Surrogate-model predictions

AlB2-type YSi2 (10-11) on tetragonal ZnGa2S4 (100) | ML-predicted r2SCAN+rVV10 (remark: this method failed a lab check: work of separation) | work of interfacial separation 0.6 J/m^2
tetragonal NbP (101) on cubic YH2 (111) | ML-predicted r2SCAN+rVV10 | work of interfacial separation 2.57 J/m^2
orthorhombic BaSiO3 (001) on monoclinic Ga2O3 (100) | ML-predicted r2SCAN+rVV10 | work of interfacial separation 1.1 J/m^2
C2/m TiO(201) on P63/mmc Tl(10-11) | ML-predicted r2SCAN+rVV10 | work of interfacial separation 1.36 J/m^2
tetragonal BaTe3 (001) on cubic YN (100) | ML-predicted r2SCAN+rVV10 | work of interfacial separation 0.49 J/m^2
cubic MgAu (111) on cubic Fe4N (111) | ML-predicted r2SCAN+rVV10 | work of interfacial separation 2.57 J/m^2
P63/mmc Co(10-10) on Pm-3m PdCu3(110) | ML-predicted r2SCAN+rVV10 | work of interfacial separation 3.1 J/m^2
half-Heusler HoNiSb (110) on orthorhombic GeS (100) | ML-predicted r2SCAN+rVV10 | work of interfacial separation 1.03 J/m^2